ML-DFT-r2SCAN predicts that orthorhombic AgHf3Ni20 (Cmmm, no. 65) has a predicted VBM–CBM gap of 0.00 eV.